# Estimates from a network trained on simulations (not first-principles results)

We ran ML-r²SCAN+rVV10 shifted to the HSE06 gap on orthorhombic Rb$_{4}$Ba$_{3}$Sc$_{3}$Cu$_{3}$Te$_{7}$S$_{4}$ [Cmcm, orthorhombic] and found that its refractive index at long wavelengths is 2.58.